Predictions of a model fitted to DFT for known or invented materials (not calculations)

We ran ML-r2SCAN with HSE06's shift on 51.4ZrO2·34.3HfO2·14.3Ta2O5 glass (remark: a learned potential made the glass; this method failed a lab check) and found that its estimated band gap energy by the Tauc method is 4.9 eV.
When Ca on Sc's site in CaSc2(SeO3)4 (P-1) is calculated with ML-HSE06 (remark: further charges may be stable), the acceptor ionization energy (0/-) is 0.6 eV.
We ran ML-r2SCAN on amorphous Ge85Cr15 oxynitride with 10% N (remark: a learned potential made the glass) and found that its estimated band gap (tail states included) is 2.8 eV.
We ran ML-r2SCAN on BeCu3Mg2 (P4_332, no. 212) and found that its resistivity ρ at 300 K is 9 μΩ-cm.